Output of a DFT surrogate for possibly hypothetical materials.

With ML-r2SCAN with HSE06's shift, we obtain for glassy P0.58Sr0.42O1.87 (remark: a learned potential made the glass; this method failed a lab check) an estimated band gap energy by the Tauc method of 6.8 eV.
Calculations on a Hg(i) center in MgHg2Te3 (space group Cc) with ML-DFT-HSE06 (remark: further charges may be stable) yield a trap level Et − Ev (1+/0) of 1.0 eV.
With ML-DFT-r2SCAN, we obtain for La2NiZnP4 (space group I-42d) a shear modulus μ of 49 GPa.
Calculations on Ga12Al4AsP15 (space group R3m) with ML-r2SCAN+rVV10, quasi-harmonic to first order yield a mean linear thermal expansion coefficient at 300 K from r2SCAN of 5 10⁻⁶/K.